ML estimates for real and hypothetical materials

ML-r2SCAN meta-GGA run on O10P2SiSn in C2/c, no. 15 finished: mean electron mass = 1.1 m_e
ML-r2SCAN+rVV10 run on K3Li4Hf4TlBr24 in P1 finished: mean electron mass = 6 m_e
ML-r2SCAN meta-GGA run on K4Pr2Y2Zr2P6O27 in Pmn21 finished: mean electron mass = 10 m_e
ML-HSE06 with spin-orbit coupling where it matters, over all directions run on SrCaW2O8 in P21/c, carriers: electrons finished: mean electron mass = 5 m_e
ML-r2SCAN meta-GGA run on SrSiTeO6 in P-31c finished: mean electron mass = 0.6 m_e
ML-r2SCAN meta-GGA run on NaCd2InF8 in Cmmm finished: mean electron mass = 0.5 m_e
ML-r2SCAN+rVV10 run on calcium magnesium zirconium chloride CaMgZr2Cl12 in Cc, no. 9 finished: mean electron mass = 9 m_e
ML-r2SCAN+U run on indium gallium chromium fluoride InGaCrF6 in C2, no. 5 finished: mean electron mass = 2.0 m_e
ML-r2SCAN meta-GGA run on calcium yttrium zirconium oxide Ca2Y2Zr5O8 in P-3m1, no. 164 finished: mean electron mass = 0.9 m_e
ML-r2SCAN meta-GGA run on TlCr3S5 in C2/m finished: mean electron mass = 2.0 m_e
ML-r2SCAN meta-GGA run on KO4PSn in P2_1/m, no. 11 finished: mean electron mass = 1.0 m_e
ML-HSE06 with spin-orbit coupling where it matters, over all directions run on Mg2Sn2AsP3 in C2 finished: mean electron mass = 0.17 m_e